compound; space group; method; remark; result
hexagonal cadmium sulfide (0001)B/cubic zirconia(111) stack; -; ML-r²SCAN+rVV10; this method failed a lab check; work of separation W_sep 0.6 J/m²
Mo in Ir at 900 K; -; ML-r2SCAN; -; Gibbs free energy of grain boundary segregation -0.1 eV
SnAlSc4Lu2; #225; ML-r2SCAN; without LO-TO splitting; highest optical phonon frequency at Γ 249 cm⁻¹
Bi24V2O41; #16; ML-r2SCAN; -; electronic part of the relative permittivity (εel) 5.7